# Neural-network predictions for materials that may not exist (not simulated directly)

When F4̄3m BeTe(110) on top of P4₂/nmc ZrO₂(100) is calculated with ML-r²SCAN+rVV10 with HSE06 band edges, the conduction-band edge of BeTe above that of ZrO₂ is 0.5 eV.